ML estimates for possibly hypothetical materials (not simulated directly)

* CaAuIr4 [P-6m2]: ML-DFT (r2SCAN) permittivity at 633 nm (ε1) -9
* ScRhBi2 [P4/mmm]: ML-r2SCAN+rVV10 permittivity at 633 nm (ε1) -5
* Y5Ga5Ge [P-6m2]: ML-DFT (r2SCAN) permittivity at 633 nm (ε1) 1
* Sc3Ni8Hg [R3m]: ML-DFT (r2SCAN) permittivity at 633 nm (ε1) -10
* Y4Fe9Si5 [R-3m]: ML-DFT (r2SCAN) permittivity at 633 nm (ε1) 0
* Ru5CaSn4 [P4/mmm]: ML-DFT (r2SCAN) permittivity at 633 nm (ε1) 3
* RhPt2Au [P4/mmm]: ML-DFT (r2SCAN) permittivity at 633 nm (ε1) -18
* Hf3In3Fe2 [Pm]: ML-DFT (r2SCAN) permittivity at 633 nm (ε1) 2
* AuAg2Ga [P4/mmm]: ML-DFT (r2SCAN) permittivity at 633 nm (ε1) -19
* Nb3Al2Ga4Sn18Sb9 [P4/mmm]: ML-DFT (r2SCAN) permittivity at 633 nm (ε1) -14
* ScHfIr2 [P4/mmm]: ML-DFT (r2SCAN) permittivity at 633 nm (ε1) -1
* La3Cu4V4 [Immm]: ML-DFT (r2SCAN) permittivity at 633 nm (ε1) -2
* HfPtCuGa [P3m1]: ML-DFT (r2SCAN) permittivity at 633 nm (ε1) 8
* Rb2Li2MnAg4Cl14 [P1]: ML-r2SCAN+U+rVV10 permittivity at 633 nm (ε1) 3
* YbCo2Pd [P4/mmm]: ML-DFT (r2SCAN) permittivity at 633 nm (ε1) -3
* Sc3Ta6Ti3Mn2Ge6Pd4 [Cm]: ML-DFT (r2SCAN) permittivity at 633 nm (ε1) 5
* Sn2HTe [R3m]: ML-r2SCAN+rVV10 permittivity at 633 nm (ε1) 5
* HfCo2Si2 [I4/mmm]: ML-DFT (r2SCAN) permittivity at 633 nm (ε1) 1
* ScMn2Ru3 [Cmmm]: ML-DFT (r2SCAN) permittivity at 633 nm (ε1) 2
* CaAuMg3 [P21/m]: ML-r2SCAN+rVV10 permittivity at 633 nm (ε1) -16
* FPt3Zn [I4mm]: ML-DFT (r2SCAN) permittivity at 633 nm (ε1) -4
* Ca2Pd2Ge [Fdd2]: ML-DFT (r2SCAN) permittivity at 633 nm (ε1) -6
* HfScTaCu [P-62m]: ML-DFT (r2SCAN) permittivity at 633 nm (ε1) -5
* Ca3LaRh4 [R-3m]: ML-DFT (r2SCAN) permittivity at 633 nm (ε1) -5
* Bi3PdGe4 [Pm]: ML-DFT (r2SCAN) permittivity at 633 nm (ε1) -11
* Cr2CoB2 [P4/mbm]: ML-DFT (r2SCAN) permittivity at 633 nm (ε1) 4
* BaMgSb2 [I4/mmm]: ML-r2SCAN+rVV10 permittivity at 633 nm (ε1) 6
* Ag2NiGa [R3m]: ML-r2SCAN+rVV10 permittivity at 633 nm (ε1) -8
* PdAuZnAl [Cm]: ML-DFT (r2SCAN) permittivity at 633 nm (ε1) -11
* Ti3Zn2Al4 [C2/m]: ML-DFT (r2SCAN) permittivity at 633 nm (ε1) 3
* Pt3AuGa6 [R-3m]: ML-DFT (r2SCAN) permittivity at 633 nm (ε1) -9
* GeBiPd3Pt2Se6 [C2/m]: ML-r2SCAN+rVV10 permittivity at 633 nm (ε1) 5